Estimates for ideal, clean interfaces

- cubic LaB6 (111)/hexagonal Pt2B (10-10): ML-estimated r2SCAN+rVV10 work of separation 2.43 J/m²
- α2-Ti3Al (20-21)/hexagonal Pt2B (10-10): ML-estimated r2SCAN+rVV10 work of separation 4.81 J/m²